ML estimates for possibly hypothetical materials (not simulated directly)

Q: What does ML-r²SCAN+rVV10 give for amorphous As23S37Ti40 (remark: a learned potential made the glass)?
A: The density is 4.0 g/cc.

Q: What does ML-r²SCAN+U give for LuCuO3 [Cmcm]?
A: The shear modulus μ is 79 GPa.

Task: estimate the ML-r2SCAN result for Al3Ir [Pmmn].
Answer: ħω_p 4.4 eV

Task: estimate the ML-HSE06 result for amorphous 96SiO$_{2}$·4TiO$_{2}$ (remark: a learned potential made the glass).
Answer: estimated band gap E_g including band-tail states 5.8 eV

Task: estimate the ML-r²SCAN+rVV10 result for a-Te39Se30Mg18Ge13 (remark: a learned potential made the glass).
Answer: formation energy relative to the pure elements -0.3 eV/atom

Q: What does ML-r2SCAN give for the (10-1) surface of FeCuIrGe [P2_1/m]?
A: The E_vac − E_F is 4.6 eV.

Task: estimate the ML-r2SCAN result for the (01-16) surface of CaMg8Tc(CN2)10 [P-3m1].
Answer: surface energy 0.7 J/m^2

Q: What does ML-r²SCAN+U give for Rb3KCo2O8 [P-3m1]?
A: The electron effective mass m* is 8 m₀.

Q: What does ML-r2SCAN give for amorphous Zr56Ti44 oxynitride with 12% N (remark: a learned potential made the glass)?
A: The DC dielectric constant is 28.

Task: estimate the ML-r2SCAN result for the amorphous HfO2/Pd3Cr interface, interfacial oxygen 4.5 nm⁻² (remark: a learned potential made the glass).
Answer: work of adhesion W_ad for rigid separation 2.6 J/m^2

Task: estimate the ML-r2SCAN result for YIr/ZnO(000-1).
Answer: interface energy E_int -2.5 J/m^2

Q: What does ML-r²SCAN+rVV10 give for Cs2LiTiSb2 [Ibam]?
A: The hole mass is 12 m₀.

Q: What does ML-r²SCAN+rVV10 give for Zn2GeP2Se [I-4m2] (at 300 K)?
A: The isotopically pure κ_ph is 26 W/mK.

Task: estimate the ML-r²SCAN+rVV10 result for In2Ge3Sb2 [Pmn2_1].
Answer: ħω_p 1.8 eV

Task: estimate the ML-r2SCAN result for Ti2Nb2GaC3 [P6_3/mmc].
Answer: average linear thermal expansivity at T = 300 K 6 ×10⁻⁶ K⁻¹

Q: What does ML-r2SCAN give for CuMo2Pt [I-43m]?
A: The average linear thermal expansivity at T = 300 K is 8 ×10⁻⁶ K⁻¹.